Compound, Symmetry, Method, Real part of the dielectric function at 633 nm
MgMoB4, "Immm, orthorhombic", ML-r²SCAN, -0.3
Zr2Ir3Pt, R-3m, ML-r²SCAN, 0.4
Y3Zn20Sb, P1, ML-r²SCAN, -3.0
ZrTi3Hf2Se2, "P3m1, trigonal", ML-r²SCAN, 2.2
Sr2WRhZn6, Fm-3m, ML-r²SCAN, 6.7
Ta6ZrPt, "Pm-3, cubic", ML-r²SCAN, -4.9
Er4B16BrF3, "P-62m, hexagonal", ML-r²SCAN, 4.0
LaGe3Mo6Pd5, "P21, monoclinic", ML-r²SCAN, 3.6
Mn2RhIn, "Pmm2, orthorhombic", ML-r²SCAN, 2.8
Hf3Ni8Si, "R3m, rhombohedral", ML-r²SCAN, -2.3
Zn5GaAl6, P2/m, ML-r²SCAN, -29.3
Mn2AgZn9, "P4/mmm, tetragonal", ML-r²SCAN, -11.2
BaCa2YPd, "P4/mmm, tetragonal", ML-r²SCAN, -4.7
CuPdPtZn, "I-4m2, tetragonal", ML-r²SCAN, -7.1
Ca2Co6Ga, "Fm-3m, cubic", ML-r²SCAN, -6.9
CrNb21O17, P4/mmm, ML-r²SCAN, -0.4
O2Rh4AsBa3, "P-4m2, tetragonal", ML-r²SCAN, 2.6
La4SiPSe2, "P2/m, monoclinic", ML-r2SCAN+rVV10, 5.2
LaAg6Ga4, "P-6m2, hexagonal", ML-r²SCAN, -11.2
Sc2Nb6SbMo2Rh5, "Cm, monoclinic", ML-r²SCAN, 2.0
Ti6Sn2B, "Fm-3m, cubic", ML-r²SCAN, 5.3
La2GaB2, "C2/m, monoclinic", ML-r²SCAN, 0.6
Nb5Mn, P4/mmm, ML-r²SCAN, -6.5
RhRu2Zn, "P4/mmm, tetragonal", ML-r²SCAN, -22.1
Hg2TeSe, "R3m, rhombohedral", ML-r2SCAN+rVV10, 11.8
Mn2Fe2Cu2GaAl, Pm, ML-r²SCAN, -1.8
Tb2CrIn2, C2/c, ML-r²SCAN, 0.7
Y2La3Ga2, "C2/m, monoclinic", ML-r²SCAN, -3.1
HfNb12Mo10Au, "P3m1, trigonal", ML-r²SCAN, -5.7
TiNi3Zn2, "P4/mmm, tetragonal", ML-r²SCAN, -5.9
MgZr2Pd9PtAu3, "Cm, monoclinic", ML-r²SCAN, 3.5
Zn6AgAu5, P2/m, ML-r²SCAN, -14.8